Calculated results with some random noise added

Q: What does approximate r2SCAN give for interstitial Zr (Zrᵢ) diffusion in zinc-blende ZnTe (charge state +1, unpaired electrons: 3) (remark: The search reached its limit of time before it had tried every likely hop, so a lower path is likelier than usual; If the spin changes on the way, to 1 unpaired electrons, the barrier in r2SCAN could be as low as 1.38 eV)?
A: The migration barrier in all three dimensions is 1.87 eV.

Task: estimate the approximate HSE06 result for interstitial Si (Siᵢ) diffusion in monoclinic zirconium oxide (charge state +4).
Answer: ΔE_m for migration in the (1 0 0) plane 2.87 eV

Q: What does approximate r2SCAN give for interstitial Mn (Mnᵢ) diffusion in diamond-cubic germanium (charge state +1, unpaired electrons: 4) (remark: At the lowest form or the saddle a carrier is only weakly bound, and spreads over much of the supercell)?
A: The migration barrier in all three dimensions is 0.2 eV.

Task: estimate the approximate HSE06 result for C migration by the interstitial mechanism in BN [P63/mmc] (hexagonal, charge -2).
Answer: ΔE_m for migration in the (0 0 1) plane 0.72 eV

Q: What does approximate r2SCAN give for interstitial O (Oᵢ) diffusion in zinc-blende aluminium arsenide (charge state -2)?
A: The migration barrier in all three dimensions is 2.36 eV.

Task: estimate the approximate r2SCAN result for interstitial Zr (Zrᵢ) diffusion in bixbyite scandium(III) oxide (charge state +4).
Answer: migration barrier in all three dimensions 2.83 eV

Q: What does approximate HSE06 give for interstitial Zn (Znᵢ) diffusion in θ-aluminium oxide (charge state 0)?
A: The E_mig along [0 1 0] is 0.37 eV.

Task: estimate the approximate r2SCAN result for Ag migration by the interstitial mechanism in HfO2 [P21/c] (monoclinic, charge +2, unpaired electrons: 1).
Answer: ΔE_m for migration in the (1 0 0) plane 2.69 eV

Task: estimate the approximate HSE06 result for Cr migration by the interstitial mechanism in SiC [P63mc] (4H, charge 0) (remark: At the highest saddle the closed shell isn't the lowest electronic state; If the spin changes on the way, to 2 unpaired electrons, the barrier in r2SCAN in the smaller cell could be as low as 3.01 eV; If the spin changes on the way, to 4 unpaired electrons, the barrier in r2SCAN could be as low as 2.60 eV; If the spin changes on the way, to 4 unpaired electrons, the barrier in HSE06 could be as low as 2.50 eV).
Answer: ΔE_m for migration in the (0 0 1) plane 3.45 eV

Task: estimate the approximate r2SCAN result for interstitial Au (Auᵢ) diffusion in zinc-blende boron monoarsenide (charge state +1).
Answer: migration barrier in all three dimensions 0.85 eV

Q: What does approximate r2SCAN give for the Co–vacancy pair moving on the Ti sublattice in C54 titanium disilicide (remark: The search reached its limit of time before it had tried every likely hop, so a lower path is likelier than usual)?
A: The E_mig along [1 -1 0] is 4.05 eV.

Q: What does approximate r2SCAN give for the Mn–vacancy pair moving on the Al sublattice in fcc aluminium?
A: The migration barrier in all three dimensions is 0.95 eV.

Q: What does approximate HSE06 give for Mg migration by the vacancy mechanism in GaP [F-43m] (zinc-blende, on Ga's site, paired with a vacancy of Ga, charge -4) (remark: The guest and the vacancy have formal charges of one sign, so they may repel, and be kept together only by the definition; In r2SCAN a form with the empty site further from the guest, or the host further rearranged, lies up to 0.3 eV below the lowest compact form; The r2SCAN search in 216 sites also met a path whose top is at only about 1.8 eV)?
A: The migration barrier in all three dimensions is 2.1 eV.

Q: What does approximate r2SCAN give for interstitial Ge (Geᵢ) diffusion in ordered crystalline indium gallium zinc oxide (charge state +4) (remark: In r2SCAN a form with the displaced host atom further from the guest, or the host further rearranged, lies up to 0.9 eV below the lowest compact form)?
A: The E_mig along [0 1 0] is 1.4 eV.

Q: What does approximate HSE06 give for interstitial S (Sᵢ) diffusion in rutile germanium oxide (charge state +2)?
A: The E_mig along [1 1 0] is 2.48 eV.